Machine-learning estimates, not calculations

GaN (gallium nitride), P_N–Mn_i complex | ML-HSE06 hybrid DFT | binding energy for neutral pair from neutral constituents (positive means attraction) 0.21 eV